| formula | space group | system | method | remark | result |
|---|---|---|---|---|---|
| monolayer BiOBr on Pb(111) | - | - | ML-r²SCAN+rVV10 | - | unrelaxed work of separation 0.31 J/m² |
| Si0.875Ge0.03125Sn0.09375/Si0.1875Ge0.71875Sn0.09375 interface on AlP0.8125Sb0.1875(001) | - | - | ML-HSE06 with spin–orbit coupling | this method failed a lab check | electron barrier from the first layer into the second 0.34 eV |
| Ba2HgO2Cl2 | C2/m | - | ML-HSEsol | - | electronic permittivity 3.28 |
| monolayer SnO/TaS2 interface | - | - | ML-r²SCAN+rVV10 | - | unrelaxed work of separation 0.26 J/m² |
| ZrRu (100) [Pm-3m] on top of Ba5Sb4 (201) [Cmce], fit 2 | - | - | ML-r²SCAN+rVV10 with HSE06 band edges | this method failed a lab check | electron barrier 0.30 eV |
| La2Pd4P3 | P-62m | - | ML-r²SCAN | - | predicted band gap 0.00 eV |
| Sc20Ir3WAu24 | P-1 | - | ML-r²SCAN | - | formation energy -0.79 eV per atom |
| SiC | F-43m | In_C | ML-r²SCAN with HSE06 band edges | further charges may be stable | transition level above valence band (+1/0) 1.49 eV |
| In4AsP3 | Amm2 | H_i | ML-HSE06 | further charges may be stable | transition level above valence band (+1/0) 1.08 eV |
| amorphous GeSbSe (atomic ratio Ge:Sb:Se = 9:13:78) | - | - | ML-r²SCAN+rVV10 | a learned potential made the glass | density 4.55 g/cm³ |
| SiGe (110)/Y5Sn3 interface | - | - | ML-r²SCAN with HSE06 band edges | this method failed a lab check | electron barrier 0.55 eV |
| YFeSb2(10-11) surface | P6_3/mmc | - | ML-r²SCAN | - | adsorption energy of O by r2SCAN -1.18 eV |
| RbAcSiS4(100) surface | P2_1/m | - | ML-r²SCAN+rVV10 | - | surface energy 0.30 J/m² |
| amorphous Sc–B–O–N (36.6 at.% Sc, 5.5 at.% B, 47.5 at.% O and 10.4 at.% N) | - | - | ML-r²SCAN | a learned potential made the glass | static dielectric constant 19.6 |
| Nb3Al | Fm-3m | V_Nb^{×}, Nb-rich | ML-r²SCAN | - | formation energy 1.74 eV |
| monolayer WSi2N4/In (101) interface | - | - | ML-r²SCAN+rVV10 with HSE06 band edges | this method failed a lab check | electron barrier 0.76 eV |